Surrogate-model predictions

ML-estimated r2SCAN+rVV10 run on P4_2/mnm MoO2(100) on an I4_1/amd Sn(110) substrate finished: work of separation = 0.62 J/m²